Machine-learning estimates, not calculations

- 4H-SiC (P63mc), interstitial C next to interstitial Cl: estimated HSE association energy (neutral pair from neutral constituents, positive means attraction) 3.08 eV
- monoclinic hafnia, Na_{Hf}–Fᵢ pair: ML-estimated HSE (remark: shallow levels aren't counted) Ec − ε(-4/-2) 3.24 eV